# A fitted model's guesses for materials that may not exist

| crystal | space group | system | functional | remark | result |
|---|---|---|---|---|---|
| a-NbO1.52N0.65/GaN interface | - | - | ML-r2SCAN with hybrid band edges | a learned potential made the glass; this method failed a lab check | ΔEc (Nb1O1.52N0.65 relative to GaN) 0.18 eV |
| triclinic SrCoAs2O7 | P1, No. 1 | - | ML-r2SCAN+U and HSE06 | - | ε_inf 3.10 |
| amorphous Y60Si27W13 oxynitride with 5% N | - | - | ML-r2SCAN+rVV10 | a learned potential made the glass | formation energy -3.31 eV per atom |
| monoclinic Gd4O4(AlO3)F (10-2) surface | P21/c, No. 14 | - | ML-r²SCAN | - | IP 5.72 eV |
| rhombohedral AgCr6Te8 | R-3, No. 148 | - | ML-QSGW | - | predicted bandgap 0.14 eV |
| monoclinic SiAs2S5 | P21/c, No. 14 | at 300 K | ML-r2SCAN+rVV10 | - | lattice thermal conductivity without isotope scattering 1.57 W/m·K |
| monoclinic Cu2TiS3 | Cc, No. 9 | - | ML-r²SCAN | - | me* 1.16 m₀ |
| cubic CrRuSn | F-43m, No. 216 | - | ML-HSE06 | - | predicted bandgap 0.00 eV |
| rhombohedral Ba3LaAl8 | R3m, No. 160 | neutral lanthanum vacancy (V_La), La-rich | ML-PBEsol | - | energy of formation 2.53 eV |
| K3TeO2H5 | C2/m | - | ML-r²SCAN | - | hole eff. mass 4.2 m₀ |
| Ag(111) on TlInS2(0001) | - | - | ML-r2SCAN+rVV10 with HSE06 band edges | this method failed a lab check | n-type Schottky barrier 0.06 eV |
| tetragonal KLi2SbS4 | I-42m, No. 121 | - | ML-r²SCAN | without LO-TO splitting | top zone-centre optical mode 399 cm^-1 |
| glassy Al0.56Mg0.38Ti0.06O1.34 | - | - | ML-r²SCAN | a learned potential made the glass | formation energy -3.03 eV per atom |
| Bi(01-12) on Ca2Pt3O8(0001) | - | - | ML-r2SCAN+rVV10 with HSE06 band edges | this method failed a lab check | n-type Schottky barrier 1.52 eV |
| LaPd5 | Cmmm | (150) surface | ML-r2SCAN+rVV10 | - | surface energy σ 1.66 J m-2 |
| NiAs on top of GaN(000-1) | - | - | ML-r²SCAN | - | γ_int 1.55 J m-2 |